Estimated by a model fitted to DFT

compound, functional, remark, work of separation [J/m²]
Co(100) [Fm-3m]/NbRu(110) [P4/mmm], ML-estimated r²SCAN+rVV10, -, 4.82
AlTi4N3(0001) [P63/mmc]/NdCd(100) [Pm-3m], ML-estimated r²SCAN+rVV10, -, 2.96
Ir(001)/YVO4(110) (zircon structure) interface, ML-estimated r²SCAN+rVV10, this method failed a lab check: a work of adhesion's change between two substrates, 1.31
TiSe(10-10) [P63/mmc]/Rh(111) [Fm-3m], ML-estimated r²SCAN+rVV10, -, 3.06
Zn2SnO4(101) [Imma] [spinel (111)]/ZrO2(111) [Fm-3m], ML-estimated r²SCAN+rVV10, -, 0.92
I4/mmm Mn2Au(110) on Fm-3m Xe(111), ML-estimated r²SCAN+rVV10, this method failed a lab check: work of separation, 0.21
Y2BiO2(103) [I4/mmm]/FeNi3(110) [Pm-3m], ML-estimated r²SCAN+rVV10, -, 1.92
TiSb2(101) [I4/mcm]/Nb3Te4(10-10) [P63/m], ML-estimated r²SCAN+rVV10, -, 1.28
Al(001)/YSi(010) (CrB structure) interface, ML-estimated r²SCAN+rVV10, "this method has passed no lab check, and failed one on pairs that react", 1.81
Pt(100) [Fm-3m]/Co2Al9(001) [P21/c], ML-estimated r²SCAN+rVV10, -, 5.54
Pm-3m NbO(100) on F-43m InAs(100), ML-estimated r²SCAN+rVV10, this method failed a lab check: work of separation, 3.06
Zr3Te(110) [I-4]/KF(100) [Fm-3m], ML-estimated r²SCAN+rVV10, this method failed a lab check: work of separation, 0.61